Machine-learning estimates, not calculations

estimated HSE gives Ba on Zr's site next to interstitial N in ZrSiO4 (I41/amd) a complex binding energy (positive means attraction) for Ba(Zr)⁰ + N(i)²⁺ → (Ba(Zr)–N(i))²⁺ of 1.58 eV.
ML-HSE predicts that V(F)-mediated Se(F) diffusion in fluorite-type calcium difluoride (Fm-3m) (2+ charge state) has a migration barrier of 1.95 eV.
ML-HSE gives C on N's site next to interstitial F in wurtzite GaN (P63mc) (remark: shallow levels aren't counted) a (2+/4+) transition level below the conduction band of 2.84 eV.
ML-predicted HSE gives the Mn(Ge)-N(i) complex in diamond-cubic germanium a complex binding energy (positive means attraction) for neutral defects of 1.23 eV.
surrogate HSE gives the Li(Ge)-P(O) complex in quartz-type germanium oxide (remark: shallow levels aren't counted) a (3+/4+) transition level above the valence band of 0.77 eV.
surrogate HSE predicts that interstitial Li next to interstitial N in wurtzite AlN (P63mc) has a complex binding energy (positive means attraction) for EF at the VBM of -1.07 eV.
ML-HSE predicts that the Te(As)-K(i) complex in cubic gallium monoarsenide has a complex binding energy (positive means attraction) for neutral defects of -0.2 eV.
surrogate HSE predicts that the K(Ga)-Cr(i) complex in β-gallia (C2/m) has a complex binding energy (positive means attraction) for EF at the CBM of 0.82 eV.